Machine-learning estimates for known or invented materials:

Calculations on As2Se3 glass with an ML model of a learned potential yield a density of 4.23 g/cm³.
With ML-r2SCAN, we obtain for PrB2O4Br in Cm a static dielectric constant of 9.3.
Calculations on Na(110) bonded to MgWO4(−111) with ML-r2SCAN+rVV10 (remark: this method failed a lab check) yield a work of separation of 0.90 J/m².
Calculations on Al0.9375Ga0.0625As0.5Sb0.5/MgSe0.375Te0.625 on GaSb(001) with ML-HSE06 + spin-orbit coupling (remark: this method failed a lab check) yield an electron barrier from the first layer into the second of 0.31 eV.